A fitted model's guesses for known or invented materials.

Formula & Theory & Remark & Density [g/cm³] \\
\hline
amorphous Sb14Se77Te9 & ML-r2SCAN+rVV10 & a learned potential made the glass & 4.77 \\
a-SrO-BaO (molar ratio 86:14) & ML-r2SCAN+rVV10 & a learned potential made the glass & 4.55 \\
a-SiO2–ZnO–SnO2–Ga2O3 (39.4 mol% SiO2, 35.1 mol% ZnO, 19.1 mol% SnO2, 6.4 mol% Ga2O3) & ML-r2SCAN+rVV10 & a learned potential made the glass & 4.37 \\
Ta83Ti11Cu6 amorphous alloy & ML-r2SCAN meta-GGA & a learned potential made the glass & 14.72 \\